Machine-learning estimates, not calculations

V3S(101) (I-42m) on a Hf2Ge(112) (I4/mcm) substrate
functional: ML-r2SCAN+rVV10
work of separation: 3.23 J/m2

ZrRu(110) (Pm-3m) on an Ag(100) (Fm-3m) substrate
functional: ML-r2SCAN+rVV10
work of separation: 2.77 J/m2

Pb(001)–Pd-terminated delafossite-type PdCoO2(0001) interface
functional: ML-r2SCAN+rVV10
remark: this method has passed no lab check, and failed one on pairs that react
work of separation: 3.11 J/m2

Gd2BiO2(001) (I4/mmm) on a ScSi(111) (Cmcm) substrate
functional: ML-r2SCAN+rVV10
work of separation: 1.78 J/m2